Formula; Space group; Theory; Result
Gd₇Mo₃O₁₉Pa; Cm; ML-r²SCAN+rVV10, averaged at 300 K; mean hole mass 8.1 mₑ
CdHg₈Mn₃S₄Se₈; P1; ML-hybrid DFT (HSE06); static permittivity 15.7